Estimates for ideal, clean interfaces

crystal, method, separation work [J/m^2]
Fm-3m Ag(110) on Pbam Ru5Si3(010), surrogate r2SCAN+rVV10, 2.88